Estimates from a network trained on simulations for possibly hypothetical materials:

trigonal La2O2Se(0001)/rhombohedral CaGa2As2(20-25) junction | ML-r²SCAN+rVV10 (remark: this method failed a lab check) | work of separation 0.72 J/m²
tetragonal SrNb4O6(001)/tetragonal Ca3Ti2O7(001) junction | ML-r²SCAN+rVV10 (remark: this method failed a lab check) | work of separation 1.79 J/m²
cubic TiCoSb(100)/rhombohedral Ba3Nb2O8(01-12) junction | ML-r²SCAN+rVV10 (remark: this method failed a lab check) | work of separation 1.19 J/m²
fcc Ag(110)/olivine-type BeAl2O4(100) junction | ML-r²SCAN+rVV10 (remark: this method failed a lab check) | work of separation 1.39 J/m²
fluorite-type PrH2(111)/orthorhombic InVO4(010) junction | ML-r²SCAN+rVV10 (remark: this method failed a lab check) | work of separation 2.10 J/m²
C2/m NbAs2(001) on Fm-3m CrN(100) | ML-r²SCAN+rVV10 (remark: this method failed a lab check) | work of separation 2.26 J/m²
cubic LaPb3(100)/cubic ZnS(110) junction | ML-r²SCAN+rVV10 (remark: this method failed a lab check) | work of separation 0.91 J/m²
tetragonal ZrO2(100)/ferroelectric orthorhombic ZrO2(110) junction | ML-r²SCAN+rVV10 (remark: this method failed a lab check) | work of separation 3.45 J/m²
bcc Nb(110)/orthorhombic TlI(010) junction | ML-r²SCAN+rVV10 (remark: this method failed a lab check) | work of separation 1.15 J/m²
cubic LaPt2(100)/orthorhombic CaZrO3(010) junction | ML-r²SCAN+rVV10 (remark: this method failed a lab check) | work of separation 2.09 J/m²
Fm-3m LiF(100) on R-3m Bi4Te3(10-11) | ML-r²SCAN+rVV10 (remark: this method failed a lab check) | work of separation 0.19 J/m²
hexagonal Ti5Si3(10-10)/cubic ZnSe(110) junction | ML-r²SCAN+rVV10 (remark: this method failed a lab check) | work of separation 2.23 J/m²
trigonal Ho2O2Se(01-11)/trigonal Te(10-10) junction | ML-r²SCAN+rVV10 (remark: this method failed a lab check) | work of separation 0.35 J/m²
I4/mcm Fe2B(101) on Fd-3m Si(111), fit 2 | ML-r²SCAN+rVV10 (remark: this method failed a lab check) | work of separation 3.23 J/m²
fcc Au(111)/cubic Mg3NF3(100) junction | ML-r²SCAN+rVV10 (remark: this method failed a lab check) | work of separation 1.03 J/m²
tetragonal AuI(001)/4H SiC(0001)B junction, coincidence cell 4 | ML-r²SCAN+rVV10 (remark: this method failed a lab check) | work of separation 0.53 J/m²